Surrogate-model predictions

With ML-estimated r2SCAN+rVV10, we obtain for I4/mmm La2BiO2(101) on P63/mmc MnTe(0001) (remark: this method failed a lab check: work of separation) an ideal work of separation (W_sep) of 1.11 J m-2.

Calculations on a film of α-W (111) on MoN (10-11) with ML-estimated r2SCAN+rVV10 yield an ideal work of separation (W_sep) of 4.14 J m-2.

Calculations on a film of LiGa (111) on NbC (100) with ML-estimated r2SCAN+rVV10 yield an ideal work of separation (W_sep) of 1.31 J m-2.

With ML-estimated r2SCAN+rVV10, we obtain for a film of HoRh (110) on GaAs (110) (remark: this method failed a lab check: work of separation) an ideal work of separation (W_sep) of 2.11 J m-2.

Calculations on Ga (010) in contact with TaN (10−10) (tungsten carbide type) with ML-estimated r2SCAN+rVV10 (remark: this method has passed no lab check, and failed one on pairs that react) yield a separation work of 1.39 J m-2.

Calculations on a film of RhSi (110) on ZrAl3 (001) with ML-estimated r2SCAN+rVV10 yield an ideal work of separation (W_sep) of 2.75 J m-2.

Calculations on a film of Mo (110) on CoAl2O4 (100) with ML-estimated r2SCAN+rVV10 (remark: this method failed a lab check: work of separation) yield an ideal work of separation (W_sep) of 2.51 J m-2.

With ML-estimated r2SCAN+rVV10, we obtain for Fm-3m Al(100) on P-3m1 Ge2As2Te5(0001) (remark: this method failed a lab check: work of separation) an ideal work of separation (W_sep) of 0.69 J m-2.

Calculations on Ag (111) in contact with aluminium diboride-type MgB2 (10−11) with ML-estimated r2SCAN+rVV10 (remark: this method has passed no lab check, and failed one on pairs that react) yield a separation work of 1.9 J m-2.

Calculations on Im-3m Li(110) on Pm-3m Fe4N(111) with ML-estimated r2SCAN+rVV10 yield an ideal work of separation (W_sep) of 2.34 J m-2.

With ML-estimated r2SCAN+rVV10, we obtain for Pd (001) in contact with Si-terminated X1 oxyorthosilicate-type La2SiO5 (010) (remark: this method failed a lab check: a work of adhesion's change between two substrates) a separation work of 0.98 J m-2.

With ML-estimated r2SCAN+rVV10, we obtain for I4/mcm Nb5Si3(110) on Pm-3m Ni3Si(111) an ideal work of separation (W_sep) of 4.01 J m-2.